Neural-network predictions for materials that may not exist (not first-principles results):

With ML-r²SCAN, we obtain for ZnPdGaAl (Pmmm) a density of 7.47 g/cm³.
With ML-r²SCAN, we obtain for Cu2 Ni2 Pt1 Rh1 Y16 (C2/m, No. 12) a Debye temperature of 234 K.
With ML-r2SCAN+rVV10, we obtain for Nb4 Ni1 Po4 Pt2 Se9 (P4$_{2}$/mmc, No. 131) an absorption of a small sphere in water (700 to 1350 nm) of 5.17 μm²/μm³.
Calculations on As1 P6 Sr3 Te3 Zr3 (C2/c, No. 15) with ML-r²SCAN yield an estimated band gap with spin-orbit coupling of 0.00 eV.
Calculations on BiSb (bismuth antimonide) (F$\bar{4}$3m, No. 216) (at 300 K) with ML-r2SCAN+rVV10 yield a tunnelling percent of conductivity of 1.1.
Calculations on C1 Co4 Mo1 Si1 (Cmc2$_{1}$, No. 36) with ML-r²SCAN yield a magnetisation of 0.140 T.
With ML-r²SCAN, we obtain for a neutral V$_\text{Ru}$ center in La1 Mn3 O12 Ru4 (Im$\bar{3}$, No. 204) (Ru-rich) a unrelaxed formation energy of 2.62 eV.
With ML-r2SCAN+U, we obtain for Co1 O12 S4 Zn3 (I4$_{1}$/a, No. 88) a Young's modulus of 54 GPa.
With ML-r²SCAN, we obtain for Al24Fe2CoRh6 (P4/mmm) a lowest plasma frequency of 2.14 eV.
With ML-r²SCAN, we obtain for VW2Fe3 (P4/mmm) a cohesive energy with spin-orbit coupling of 5.50 eV/atom.
With ML-r²SCAN, we obtain for Ti4NiIr (P-3m1) a magnetisation of 0.038 T.
Calculations on NiSiB6 (Cmce) with ML-r²SCAN yield a hole polaron binding of 12.1 meV.